Estimates only: a machine-learned model predicted what each named method would give, and no value below is a calculation or measurement. Some random noise has been added.

Using estimated r2SCAN, we find that the relaxed separation energy per unit area for Ru(0001)/rock salt-structured SrO(110) with 12.5 atoms/nm² of O between film and substrate (remark: not checked against measurements) is 0.8 J/m^2.
The estimated r2SCAN+rVV10 result for the work of adhesion (energy per area to part the interface into relaxed surfaces, leaving the impurity where the energy is lower) of anti-CdI2-structured Ta₂C(0001) covered first with C at 0.56 monolayer coverage and then with Al₃Sc(111) (remark: this method has passed no lab check, and failed one on pairs that react) is about 4.52 J/m^2.
Estimated r2SCAN+rVV10 predicts the relaxed interfacial work of separation for W(110) on anti-CdI2-structured Nb₂C(0001) with Cr at a coverage of 1/4 ML where the two meet (remark: this method has passed no lab check, and failed one on pairs that react) to be 4.7 J/m^2.
The estimated r2SCAN+rVV10 number for the relaxed adhesion energy (work per area to split the interface, minimized over which surface keeps the impurity) of Ag(111) on TiSi₂(111) (C49 type) with 1.3e15 atoms/cm² of F between them (remark: this method has passed no lab check, and failed one on pairs that react) is 0.70 J/m^2.
Estimated work of separation (relaxed separated slabs minus the joined interface, per unit area, with the impurity on its preferred side) for the Ag(111)-on-fluorite-structured NiSi₂(111) interface carrying S at a coverage of 1/4 ML (remark: this method has passed no lab check, and failed one on pairs that react) (estimated r2SCAN+rVV10): about 1.30 J/m^2.
Estimated r2SCAN relaxed film-substrate work of separation for Co2Si-structured Ni₂Si(100) coated with K(110), with N at a coverage of 1/2 ML at the boundary (remark: not checked against measurements): 1.3 J/m^2.
With exchange and correlation described by estimated r2SCAN, the impurity-modified work of separation for Sn(100)/ZrO₂(210) (polar orthorhombic hafnia type) with 9.5e14 S atoms per square centimetre between film and substrate (remark: not checked against measurements) is 0.5 J/m^2.
The estimated r2SCAN result for the film-substrate work of separation (including relaxation, with the impurity remaining on the surface where it is more stable) of a film of Ag(001) on C40-structured TaSi₂(0001) with 14.2 atoms/nm² of F at the interface (remark: not checked against measurements) is about 0.90 J/m^2.
Estimated work of separation for Be(0001) bonded to Nb-terminated aluminium diboride-structured NbB₂(0001) with an amount of C equivalent to 1/2 ML in between (remark: not checked against measurements) (estimated r2SCAN): 4.13 J/m^2.
With exchange and correlation described by estimated r2SCAN+rVV10, the relaxed interfacial work of separation for the Ru(0001)/C-terminated tungsten carbide-structured WC(0001) boundary decorated with H at a coverage of 1/3 ML (remark: this method has passed no lab check, and failed one on pairs that react) is 4.1 J/m^2.
For Co(0001) deposited over 5.3e14 atoms/cm² of C on SrO-terminated cubic perovskite-structured SrTiO₃(001) (remark: not checked against measurements), estimated r2SCAN gives the relaxed interfacial work of separation as about 1.19 J/m^2.
At the estimated r2SCAN level, the relaxed work of separation (impurity left on the energetically preferred surface) for Ag(001) on TaN(101̄0) (tungsten carbide type) with a sheet density of 6.5e14 H atoms per cm² between them (remark: not checked against measurements) is 0.3 J/m^2.
Checked the estimated r2SCAN relaxed work of adhesion for the RuAl(110)/CrB-structured NbB(111) stack with H at a coverage of 0.40 ML between the layers (remark: not checked against measurements) and got 2.8 J/m^2.
Our estimated r2SCAN+rVV10 estimate of the interfacial work of separation (both surfaces relaxed, impurity retained by the one that binds it more strongly) for the Co(0001)/Ta-terminated TaN(101̄1) (tungsten carbide type) junction incorporating 6.4 atoms/nm² of O (remark: this method has passed no lab check, and failed one on pairs that react) is 1.5 J/m^2.
